Estimates, from a fitted model

For each compound: ML-estimated θ_D [kelvin]; ML-estimated Young modulus [GPa]; ML-estimated volume per atom [Å³]
NiS1.35Ba0.65: 290 76 20.1
Na-Al-Ag compound NaAl3Ag2: 340 100 18.74
Ga2O: 330 90 15.35
Ge2Pd: 260 100 16.96
Sr-Al-Fe compound SrAl9Fe2: 450 130 17.40
Dy-Ga-Co compound DyGa5Co: 370 150 17.19
Nb-Re compound NbRe2: 310 280 15.90
ordered Rb0.5Li0.5CaF3: 420 78 14.31